ML estimates for materials that may not exist (not simulated directly):

With ML-r²SCAN with HSE06 band edges, we obtain for Li on Zn's site in Zn2SnO4 in Cmmm (remark: further charges may be stable) a charge-state transition level (0/1−) referenced to the VBM of 1.10 eV.
With ML-r²SCAN with HSE06 band edges, we obtain for Be at the Al position in ordered In₀.₅Al₀.₅P in P4̄m2, No. 115 (remark: further charges may be stable) a charge-state transition level (0/1−) referenced to the VBM of 0.05 eV.
Calculations on Zn at the Sc position in scandium tantalate (ScTaO₄) in Pnc2, No. 30 with ML-HSE (remark: further charges may be stable) yield a charge-state transition level (0/1−) referenced to the VBM of 0.80 eV.
With ML-r²SCAN with HSE06 band edges, we obtain for Nb on Y's site in Y2O3 in Ia-3 (remark: further charges may be stable) a charge-state transition level (0/1−) referenced to the VBM of 5.07 eV.
With ML-r²SCAN with HSE06 band edges, we obtain for Nb at the Hf position in Lu₄Hf₃O₁₂ in P1̄, No. 2 (remark: further charges may be stable) a charge-state transition level (0/1−) referenced to the VBM of 4.83 eV.
Calculations on N at the S position in AgGaSiS₄ in I4̄, No. 82 with ML-DD-RSH-CAM (remark: further charges may be stable) yield a charge-state transition level (0/1−) referenced to the VBM of 1.37 eV.
Calculations on O vacancy in KBa2IO6 in Fm-3m with ML-r²SCAN with HSE06 band edges (remark: further charges may be stable) yield a charge-state transition level (0/1−) referenced to the VBM of 3.76 eV.
With ML-HSE, we obtain for Ni at the As position in silver thioarsenate (Ag₃AsS₄) in Pmn2₁, No. 31 (remark: further charges may be stable) a charge-state transition level (0/1−) referenced to the VBM of 0.60 eV.